amorphous Mg60Ga40 oxide was studied in ML-r2SCAN meta-GGA (remark: a learned potential made the glass), where its static dielectric constant equals 10.7.
non-crystalline B-H-Mo (31 at.% H and 26 at.% Mo, balance B, ρ = 1.436 g/cm³) was studied in ML-r2SCAN meta-GGA (remark: a learned potential made the glass), where its static dielectric constant equals 11.0.
Within ML-r2SCAN meta-GGA, non-crystalline AlHfZrON (14 at.% Al, 13.7 at.% Hf, 9.2 at.% Zr, 55.5 at.% O and 7.6 at.% N) (remark: a learned potential made the glass) is found to have a static dielectric constant of 17.4.
non-crystalline indium tin silicon aluminum oxide (In/(In+Sn+Si+Al) = 0.27, Si/(In+Sn+Si+Al) = 0.26, Al/(In+Sn+Si+Al) = 0.19) was studied in ML-r2SCAN meta-GGA (remark: a learned potential made the glass), where its static dielectric constant equals 10.7.
Within ML-r2SCAN meta-GGA, non-crystalline bismuth aluminum hafnium oxide (Bi0.86Al0.12Hf0.02O1.51) (remark: a learned potential made the glass) is found to have a static dielectric constant of 23.7.
non-crystalline zinc lanthanum oxide (Zn0.81La0.19O1.095) was studied in ML-r2SCAN meta-GGA (remark: a learned potential made the glass), where its static dielectric constant equals 15.5.
amorphous In50Mg27Sn16Ge7 oxide was studied in ML-r2SCAN meta-GGA (remark: a learned potential made the glass), where its static dielectric constant equals 14.1.
non-crystalline silicon magnesium yttrium oxide (Mg/(Si+Mg+Y) = 0.22, Y/(Si+Mg+Y) = 0.12) was studied in ML-r2SCAN meta-GGA (remark: a learned potential made the glass), where its static dielectric constant equals 6.65.
Within ML-r2SCAN meta-GGA, non-crystalline boron yttrium phosphorus oxide (Y/(B+Y+P) = 0.19, P/(B+Y+P) = 0.1) (remark: a learned potential made the glass) is found to have a static dielectric constant of 6.36.
amorphous Si91K9 oxide was studied in ML-r2SCAN meta-GGA (remark: a learned potential made the glass), where its static dielectric constant equals 4.39.
non-crystalline niobium indium oxide (In/(Nb+In) = 0.43) was studied in ML-r2SCAN meta-GGA (remark: a learned potential made the glass), where its static dielectric constant equals 20.0.
Within ML-r2SCAN meta-GGA, amorphous Sn53B28Si19 oxide (remark: a learned potential made the glass) is found to have a static dielectric constant of 9.3.
non-crystalline S-Ge (19 at.% Ge, balance S) was studied in ML-r2SCAN meta-GGA (remark: a learned potential made the glass), where its static dielectric constant equals 5.21.
amorphous Nb63Fe24Pb13 oxide was studied in ML-r2SCAN meta-GGA (remark: a learned potential made the glass), where its static dielectric constant equals 22.5.
non-crystalline Sb-Se-Ga-Te (22 at.% Se, 15 at.% Ga and 5 at.% Te, balance Sb) was studied in ML-r2SCAN meta-GGA (remark: a learned potential made the glass), where its static dielectric constant equals 34.2.
non-crystalline aluminum silicon phosphorus oxide (Si/(Al+Si+P) = 0.35, P/(Al+Si+P) = 0.15) was studied in ML-r2SCAN meta-GGA (remark: a learned potential made the glass), where its static dielectric constant equals 5.33.
amorphous Fe73H15Si12 at 2.146 g/cm³ was studied in ML-r2SCAN meta-GGA (remark: a learned potential made the glass), where its static dielectric constant equals 13.0.
non-crystalline Se-Sb-Ge (13 at.% Sb and 10 at.% Ge, balance Se) was studied in ML-r2SCAN meta-GGA (remark: a learned potential made the glass), where its static dielectric constant equals 12.5.
Within ML-r2SCAN meta-GGA, amorphous Si65K18P17 oxide (remark: a learned potential made the glass) is found to have a static dielectric constant of 4.85.
Within ML-r2SCAN meta-GGA, non-crystalline PZnON (26.8 at.% P, 11 at.% Zn, 30.5 at.% O and 31.7 at.% N) (remark: a learned potential made the glass) is found to have a static dielectric constant of 8.0.
non-crystalline Ta-Hf-H-C (43 at.% Hf, 8 at.% H and 5 at.% C, balance Ta, ρ = 2.497 g/cm³) was studied in ML-r2SCAN meta-GGA (remark: a learned potential made the glass), where its static dielectric constant equals 17.4.
non-crystalline boron silicon strontium oxide (Si/(B+Si+Sr) = 0.23, Sr/(B+Si+Sr) = 0.05) was studied in ML-r2SCAN meta-GGA (remark: a learned potential made the glass), where its static dielectric constant equals 4.13.
Within ML-r2SCAN meta-GGA, non-crystalline hafnium tantalum yttrium titanium oxide (Ta/(Hf+Ta+Y+Ti) = 0.34, Y/(Hf+Ta+Y+Ti) = 0.14, Ti/(Hf+Ta+Y+Ti) = 0.06) (remark: a learned potential made the glass) is found to have a static dielectric constant of 19.4.
non-crystalline germanium titanium tungsten niobium oxide (Ti/(Ge+Ti+W+Nb) = 0.18, W/(Ge+Ti+W+Nb) = 0.14, Nb/(Ge+Ti+W+Nb) = 0.08) was studied in ML-r2SCAN meta-GGA (remark: a learned potential made the glass), where its static dielectric constant equals 8.4.